Estimates, from a fitted model

For each compound: ML-estimated elastic constant C12 [gigapascals]; ML-estimated bulk modulus K [GPa]; ML-estimated linear expansion coefficient [ppm/K]; ML-estimated total thermal conductivity [W/(m K)]
Eu₃Al₂(GeO₄)₃: 85 135 6.8 4.04
Hf₀.₈Nb₀.₂C₀.₉₄: 118 249 7.5 30.8
Mg6Sc8Ge9: 47.8 78 14 11.1
LaMg₂Sn₂P₅: 42.7 61 7.8 2.06
Cu0.95Au0.05: 123 146 16 271
TaBe₁₂: 10.5 142 9 55
P₀.₉As₀.₁: 14.3 27.4 10 9.0
InC₂: 110 86 11 42.5
Ni₀.₉₂Mn₀.₀₈: 139 184 13 75
NaPdF₃: 46.3 58 21 2.82
La₂Cu₀.₂Ni₀.₈S₄.₁₃: 47.4 69 13 1.31
Ti0.78V0.22: 94 107 9 13.0
Nb3.7In0.3: 131 172 8 16.8
IGdO: 32.2 38.1 17 2.73
Tb4Rh0.95Ir0.05Cd: 45.3 64 12 0.76
Ag₂Se₃I₂₀: 9.7 11.7 37 0.474